Surrogate-model predictions for materials that may not exist (not simulated directly):

We ran ML-r²SCAN on InVTiC [P-6m2] and found that its reflectance at the dip minimum is 45.8 %.
When Pb6Pu2Ca3IO18 [R-3] is calculated with ML-r²SCAN, the mh* (∥ c) is 7.5 m_e.